Surrogate-model predictions

formula & case & theory & long-range migration barrier [eV] \\
\hline
Ga2O3 & interstitially diffusing Y, q = +3, β-phase & surrogate r2SCAN & 1.02 \\